* Zn5GaFe2Sn (space group C2/m): ML-r2SCAN plasma frequency 3.0 eV
* Ti3SbSe2 (space group P63/mmc): ML-r2SCAN, from the Fermi surface mean plasma frequency 2.3 eV
* ordered Hf0.5Zr1.5CTe (space group P3m1): ML-r2SCAN plasma frequency 3.2 eV
* BaMg5Ga2 (space group Immm): ML-r2SCAN plasma frequency 4.1 eV